A fitted model's guesses for real and hypothetical materials.

Within ML-r2SCAN, Cu2 Mg1 Pt1 (I-4m2, #119) is found to have a least unscreened plasma energy over polarisations of 6.29 eV.
BaAgSi3 (I4mm) was studied in ML-r2SCAN, where its least unscreened plasma energy over polarisations equals 2.11 eV.
C37 Ga15 Pd21 Ti4 (I4/mmm, #139) was studied in ML-r2SCAN, where its least unscreened plasma energy over polarisations equals 1.21 eV.
Al1 Nb2 Ni2 (P4/mbm, #127) was studied in ML-r2SCAN, where its least unscreened plasma energy over polarisations equals 2.48 eV.
Within ML-r2SCAN, Ge5 Sc3 Si2 Ta1 (P4/mmm, #123) is found to have a least unscreened plasma energy over polarisations of 4.10 eV.
Within ML-r2SCAN, Ga1 La3 Pt2 Sr3 (P-62m, #189) is found to have a least unscreened plasma energy over polarisations of 1.74 eV.
Within ML-r2SCAN, In1 Ru1 Sc1 V2 (C2/m, #12) is found to have a least unscreened plasma energy over polarisations of 1.63 eV.
Within ML-r2SCAN, Ba4 Cu1 P1 (P4/mcc, #124) is found to have a least unscreened plasma energy over polarisations of 1.38 eV.
Within ML-r2SCAN, SrFSn4 (Cmcm) is found to have a least unscreened plasma energy over polarisations of 3.04 eV.
S4 Sc1 Sr1 Y2 (P2/m, #10) was studied in ML-r2SCAN, where its least unscreened plasma energy over polarisations equals 4.40 eV.
Al7 Au3 Nd1 (R-3c, #167) was studied in ML-r2SCAN, where its least unscreened plasma energy over polarisations equals 2.30 eV.
Within ML-r2SCAN, Al2 Ga2 Mg7 (C2/m, #12) is found to have a least unscreened plasma energy over polarisations of 5.53 eV.